trigonal Fe4PdGe (P3m1, trigonal), (11-20) slab by ML-RPBE → adsorption energy of Cl by RPBE -1.32 eV
BaCoC (P21/c) by ML-r2SCAN → bulk modulus 63 GPa
tetragonal Ca4Sb2O (I4/mmm, tetragonal), (103) slab, from the bulk band edges by ML-r2SCAN+rVV10 → ionization potential 2.46 eV
Tl2CdGeSe4 (I-42m) by ML-r2SCAN+rVV10 → formation energy -0.52 eV per atom